Estimates from a network trained on simulations for possibly hypothetical materials.

ML-DFT (r2SCAN) predicts that orthorhombic CaP2O6 in Cmcm, #63 has an electron effective mass m* of 0.5 m_e.
ML-r2SCAN+rVV10 predicts that CdGa2Se2S2 in C2 has an electron effective mass m* of 0.20 m_e.
ML-r2SCAN+rVV10 predicts that triclinic Li3CuH3C6N4 in P-1, #2 has an electron effective mass m* of 10 m_e.
ML-r2SCAN+rVV10 predicts that PtSiS in R3 has an electron effective mass m* of 0.4 m_e.
ML-HSE06 with spin-orbit coupling where it matters gives HfGeO4 in I41md (carriers: both) an electron effective mass m* of 0.4 m_e.
ML-r2SCAN+rVV10 gives orthorhombic ordered Cs0.5K1.5Te in Pmc21, #26 an electron effective mass m* of 0.3 m_e.
ML-DFT (r2SCAN) gives tetragonal V2GdBa2O6 in I-4m2, #119 an electron effective mass m* of 1.4 m_e.
ML-r2SCAN+rVV10 gives orthorhombic Zn5(CN2)4(OH)F in Imm2, #44 an electron effective mass m* of 1.0 m_e.